* Si41Te37S22 glass: ML-r2SCAN+rVV10 (remark: a learned potential made the glass) mean coordination number (MCN) 2.8
* Si69C17O4H10 glass (2.412 g/cc): ML-r2SCAN+rVV10 (remark: a learned potential made the glass; the potential biases the coordination) mean coordination number (MCN) 3.9
* amorphous Mo82Al18: ML-r²SCAN (remark: a learned potential made the glass) mean coordination number (MCN) 12.7
* Al73N11H16 glass (2.344 g/cc): ML-r2SCAN+rVV10 (remark: a learned potential made the glass; the potential biases the coordination) mean coordination number (MCN) 5.1